To the reader: each result here is what a machine-learned model estimates the named functional would give, not a calculation or measurement. Some random noise has been added.

With ML-predicted r2SCAN, the dopant segregation energy (positive if the dopant prefers the semiconductor interior to every interface site) for interstitial B at the Ge(111) face beneath a layer of VSi2 (CrSi2 type) (remark: an idealized interface) is -4.02 eV.
This section concerns an extra W atom between lattice sites where amorphous PrYO3 meets Ge(001) (remark: an idealized interface; a learned potential made the glass), whose segregation energy (final minus initial energy as the dopant leaves the semiconductor interior for the best interface site) in ML-predicted r2SCAN is about -4.1 eV.
The ML-predicted HSE06 functional places the incremental binding energy (separate cluster and interstitial minus the combined complex, all neutral) for interstitial C held at a vacancy whose nearest neighbours include four P in silicon at 0.8 eV.
Here the defect-pair binding energy for a defect pair in Si with one Mo atom in an interstitial position next to the Ag_i defect (remark: all defects neutral) is given by ML-predicted HSE06 as 0.62 eV.
Next is a pair of adjacent defects in Ge comprising the O-on-Ge substitution and Mo at a site normally held by Ge (remark: all defects neutral), where ML-predicted HSE06 puts the defect-pair binding energy at 2.84 eV.
We consider rutile SnO2 with the Cd_Sn substitutional defect sitting right next to the In_Sn substitutional defect, for which the ML-predicted HSE06 binding energy (separated minus paired, all defects neutral) is about 0.06 eV.
In this work, the pair stabilization energy (energy saved by combining two neutral defects into a neutral complex) for the 1NN complex of the In-on-Si substitution with Ba on the Si sublattice in SiGe at the ML-predicted HSE06 level is 0.7 eV.
With the ML-predicted r2SCAN functional, the segregation energy for substitutional Zn at the interface between EuSi2 and SiGe(001) (remark: an idealized interface) works out to -0.7 eV.
When a defect pair in LaAlO3 with one Cr atom in place of a host La atom next to Pt occupying one Al site is treated with ML-predicted HSE06, the pair binding energy (neutral charge states, negative if unbound) is about 1.0 eV.
The ML-predicted HSE06 result for the trapping energy (energy released when the neutral cluster binds one more neutral interstitial) of the complex formed when a single F interstitial joins the vacancy-dopant cluster Bi2V in germanium is 1.66 eV.
Note on a vacant site bordered by three Sb in substitutional positions in silicon with an extra O atom between lattice sites attached: sequential binding energy (energy with which the preformed neutral cluster holds one further neutral interstitial) with ML-predicted HSE06 is 1.3 eV.
Based on ML-predicted HSE06, the binding energy for the first-neighbour pair formed by one Sr atom in place of a host Al atom and Cl on the O sublattice in θ-Al2O3 (remark: all defects neutral) is estimated at about 5.60 eV.
If ML-predicted r2SCAN+rVV10 is used for NiAl(110) deposited over a sheet density of 4.5e14 H atoms per cm² on Si-ended 312 MAX-type Ti3SiC2(0001) (remark: this method has passed no lab check, and failed one on pairs that react), the resulting relaxed work of separation is 2.4 J/m2.
Note on a single Cl interstitial placed at the amorphous Ta0.9Nb0.1O2.5-on-Si(001) interface (remark: an idealized interface; a learned potential made the glass): segregation energy with ML-predicted r2SCAN is about -2.6 eV.
According to ML-predicted HSE06, the binding energy (separated minus paired, all defects neutral) for a complex of an extra Pd atom between lattice sites and Mn substituting for Si at nearest-neighbour separation in Si equals 1.3 eV.
Property: segregation energy per atom (most stable interface position minus a position inside the semiconductor); system: one F atom in an interstitial position placed at the amorphous Ti0.8Si0.2O2-on-SiGe(001) interface (remark: an idealized interface; a learned potential made the glass); ML-predicted r2SCAN value: -1.53 eV.
Within ML-predicted HSE06, the defect binding energy (pair and separate parts all uncharged, positive means bound) for an extra Al atom between lattice sites and the Hf interstitial in adjacent positions in the anatase TiO2 lattice comes to -0.3 eV.
